Surrogate-model predictions

Crystal	Space group	System	Theory	Result
ferroelectric orthorhombic hafnium oxide	-	Br$_{O}$–W$_{Hf}$ center	estimated hybrid DFT (HSE06)	association energy (isolated defects minus complex) for neutral defects 1.43 eV
wurtzite gallium nitride	#186	In$_{Ga}$–Cl$_{i}$ center	surrogate hybrid DFT (HSE06)	association energy (isolated defects minus complex) for neutral defects 0.13 eV
4H-silicon carbide	-	Cd$_{Si}$–Pd$_{C}$ center	estimated hybrid DFT (HSE06)	association energy (isolated defects minus complex) for Fermi level at the conduction band minimum -0.66 eV